Estimated by a model fitted to DFT

formula & functional & remark & work of separation [J/m²] \\
\hline
Cmcm TaB(010) on Fm-3m YH2(111) & ML-estimated r²SCAN+rVV10 & - & 3.2 \\
I4/mmm Pt2Si(112) on Fm-3m SrF2(111) & ML-estimated r²SCAN+rVV10 & this method failed a lab check: work of separation & 0.4 \\
LaPt2(100)/VRh3(110) & ML-estimated r²SCAN+rVV10 & - & 4.1 \\
WSi2(101)–Cu3Au(111) interface & ML-estimated r²SCAN+rVV10 & this method has passed no lab check, and failed one on pairs that react & 3.1 \\